ML-DFT (r2SCAN) gives amorphous Sr42Se22S15Te21 (remark: a learned potential made the glass) a low-frequency dielectric constant of 16.
ML-DFT (r2SCAN) predicts that the Ni3Sn4/InAs (110) metal-semiconductor junction has an interface energy E_int of 0.8 J m-2.
ML-r2SCANh predicts that NiNb6O16 (Cm) has an ε∞ of 4.9.
ML-r2SCAN+rVV10 predicts that C22H20Br2N4O6S2 (P-1) has an electron band mass of 7 mₑ.